ML-r²SCAN+U and HSE06 gives Mg3FeSe2O8 (Pmc21) a magnitude of the hydrostatic piezoelectric coefficient dh of 1.43 pC/N.

ML-r²SCAN+U and HSE06 gives Ga₈CoZn₃O₁₆ (P-4m2) a magnitude of the hydrostatic piezoelectric coefficient dh of 0.00 pC/N.

ML-r²SCAN+U and HSE06 gives Mn₄Ra₃Si₃O₁₂Se (P-43n) a magnitude of the hydrostatic piezoelectric coefficient dh of 0.00 pC/N.

ML-r²SCAN predicts that Mg₈Te₇O (F-43m) has a magnitude of the hydrostatic piezoelectric coefficient dh of 0.17 pC/N.

ML-r²SCAN predicts that SrCaB8S14 (P21) has a magnitude of the hydrostatic piezoelectric coefficient dh of 3.16 pC/N.

ML-r²SCAN predicts that ZnTeO₄ (Pnc2) has a magnitude of the hydrostatic piezoelectric coefficient dh of 1.91 pC/N.

ML-r²SCAN+rVV10 and r²SCAN predicts that B2Mo2O9 (C2) has a magnitude of the hydrostatic piezoelectric coefficient dh of 7.06 pC/N.

ML-r²SCAN+U and HSE06 predicts that LaBa₃SbO₇ (P1) has a magnitude of the hydrostatic piezoelectric coefficient dh of 2.37 pC/N.

ML-r²SCAN and PBEsol+U predicts that BeNa₄Ge₂Te₇ (C2) has a magnitude of the hydrostatic piezoelectric coefficient dh of 2.27 pC/N.

ML-r²SCAN predicts that Mg₄O₄S₃ (Amm2) has a magnitude of the hydrostatic piezoelectric coefficient dh of 0.81 pC/N.

ML-r²SCAN+rVV10 and r²SCAN predicts that Ga₂Se₂O₉ (C2) has a magnitude of the hydrostatic piezoelectric coefficient dh of 3.55 pC/N.

ML-r²SCAN predicts that Ag₄Al₅TaTe₁₀S₂ (Cc) has a magnitude of the hydrostatic piezoelectric coefficient dh of 1.58 pC/N.